# Machine-learning estimates for real and hypothetical materials (not calculations)

[ML-DFT (r2SCAN)] Ti4CrPd3 (P4/mmm): ratio of bulk modulus to shear modulus = 3.45
[ML-r²SCAN+rVV10] CaZn2Cu2 (Cmc21): ratio of bulk modulus to shear modulus = 3.34
[ML-r²SCAN+rVV10] BiOCl (Pnma): ratio of bulk modulus to shear modulus = 1.79
[ML-DFT (r2SCAN)] Ca8Mg2Ga (C2/m): ratio of bulk modulus to shear modulus = 1.91